According to ML-r²SCAN, Ru/GaAs(001) has an interface energy per unit area of 1.44 J m-2.